# Values estimated by a neural network (not first-principles results)

[ML-r2SCAN+rVV10] glassy Si₀.₈₆B₀.₀₇P₀.₀₇O₂ (remark: a learned potential made the glass): formation energy per atom = -2.89 eV atom⁻¹
[ML-r2SCAN+rVV10] glassy As₀.₁₈Sb₀.₅₅Se₀.₂₇ (remark: a learned potential made the glass): formation energy per atom = 0.01 eV atom⁻¹
[ML-DFT (r2SCAN)] amorphous Fe73P15Co5Si7 (remark: a learned potential made the glass): formation energy per atom = -0.11 eV atom⁻¹
[ML-r2SCAN+rVV10] glassy La₀.₆₃Si₀.₃₇O₁.₆₈₅ (remark: a learned potential made the glass): formation energy per atom = -3.53 eV atom⁻¹
[ML-r2SCAN+rVV10] glassy Te₀.₇₃Ta₀.₁₈Nb₀.₀₉O₂.₁₃₅ (remark: a learned potential made the glass): formation energy per atom = -1.64 eV atom⁻¹
[ML-r2SCAN+rVV10] amorphous Hf44Sr43Zr13 oxide (remark: a learned potential made the glass): formation energy per atom = -3.55 eV atom⁻¹
[ML-r2SCAN+rVV10] glassy Al₀.₆₈Na₀.₃₂O₁.₁₈ (remark: a learned potential made the glass): formation energy per atom = -2.97 eV atom⁻¹
[ML-r2SCAN+rVV10] glassy Sn₀.₃₇Ga₀.₂₇In₀.₂₄Zn₀.₁₂O₁.₆₂₅ (remark: a learned potential made the glass): formation energy per atom = -1.81 eV atom⁻¹
[ML-r2SCAN+rVV10] amorphous La79Al21 oxynitride with 49% N (remark: a learned potential made the glass): formation energy per atom = -2.47 eV atom⁻¹
[ML-r2SCAN+rVV10] amorphous Sb29Ge27Ag15Te29 (remark: a learned potential made the glass): formation energy per atom = 0.09 eV atom⁻¹
[ML-r2SCAN+rVV10] glassy Sb₀.₀₆P₀.₅₅Te₀.₃₉ (remark: a learned potential made the glass): formation energy per atom = 0.16 eV atom⁻¹
[ML-DFT (r2SCAN)] melt-quenched amorphous Fe₀.₈₂Nb₀.₁Ti₀.₀₅Ni₀.₀₃ (remark: a learned potential made the glass): formation energy per atom = 0.11 eV atom⁻¹
[ML-r2SCAN+rVV10] glassy Te₀.₆₁Hf₀.₃₉O₂ (remark: a learned potential made the glass): formation energy per atom = -2.09 eV atom⁻¹
[ML-r2SCAN+rVV10] amorphous Ge23Sb16Te33Se28 (remark: a learned potential made the glass): formation energy per atom = -0.06 eV atom⁻¹
[ML-r2SCAN+rVV10] glassy P₀.₇₅Zr₀.₁Sn₀.₀₉Zn₀.₀₆O₂.₃₁₅ (remark: a learned potential made the glass): formation energy per atom = -2.38 eV atom⁻¹
[ML-r2SCAN+rVV10] glassy In₀.₃₇Zn₀.₃₃Hf₀.₁₈Si₀.₁₂O₁.₄₈₅ (remark: a learned potential made the glass): formation energy per atom = -2.30 eV atom⁻¹
[ML-r2SCAN+rVV10] glassy Nb₀.₄₁La₀.₃₈Al₀.₂₁O₁.₉₁ (remark: a learned potential made the glass): formation energy per atom = -3.32 eV atom⁻¹
[ML-r2SCAN+rVV10] glassy SiBiOxNy (Si:Bi = 63:37, O:N = 50:50) (remark: a learned potential made the glass): formation energy per atom = -1.58 eV atom⁻¹
[ML-r2SCAN+rVV10] amorphous Ti56Al44 oxide (remark: a learned potential made the glass): formation energy per atom = -3.26 eV atom⁻¹
[ML-r2SCAN+rVV10] glassy Nb₀.₄₇B₀.₃H₀.₂₃ (2.359 g/cc) (remark: a learned potential made the glass): formation energy per atom = -0.15 eV atom⁻¹
[ML-r2SCAN+rVV10] amorphous Si82Hf13Sr5 oxide (remark: a learned potential made the glass): formation energy per atom = -3.08 eV atom⁻¹
[ML-DFT (r2SCAN)] glassy Ir₀.₀₅P₀.₆₇N₀.₂₈ (remark: a learned potential made the glass): formation energy per atom = -0.28 eV atom⁻¹
[ML-r2SCAN+rVV10] amorphous Al51Ga33B16 oxide (remark: a learned potential made the glass): formation energy per atom = -2.67 eV atom⁻¹
[ML-DFT (r2SCAN)] amorphous Co₆₄Si₁₇Fe₁₂Ta₇ alloy (remark: a learned potential made the glass): formation energy per atom = -0.08 eV atom⁻¹
[ML-r2SCAN+rVV10] amorphous Si65Fe35 oxynitride with 12% N (remark: a learned potential made the glass): formation energy per atom = -2.46 eV atom⁻¹
[ML-r2SCAN+rVV10] glassy silicon-carbon-nitrogen (50 at.% Si, 40 at.% C and 10 at.% N, 2.881 g/cc) (remark: a learned potential made the glass): formation energy per atom = -0.01 eV atom⁻¹
[ML-r2SCAN+rVV10] glassy In₀.₅₉As₀.₄₁ (remark: a learned potential made the glass): formation energy per atom = -0.16 eV atom⁻¹
[ML-r2SCAN+rVV10] amorphous Zn84Al10In6 oxide (remark: a learned potential made the glass): formation energy per atom = -1.75 eV atom⁻¹
[ML-r2SCAN+rVV10] glassy Sn₀.₄₆In₀.₃₂Ga₀.₂₂O₁.₇₃ (remark: a learned potential made the glass): formation energy per atom = -1.81 eV atom⁻¹
[ML-r2SCAN+rVV10] amorphous Sb43Si11Te46 (remark: a learned potential made the glass): formation energy per atom = 0.05 eV atom⁻¹
[ML-r2SCAN+rVV10] glassy Sn₀.₁₃As₀.₂₄Sb₀.₁₅Se₀.₄₈ (remark: a learned potential made the glass): formation energy per atom = -0.14 eV atom⁻¹
[ML-r2SCAN+rVV10] glassy Hf₀.₅₁Ta₀.₂₅Si₀.₁₄Nb₀.₁O₂.₁₇₅ (remark: a learned potential made the glass): formation energy per atom = -3.32 eV atom⁻¹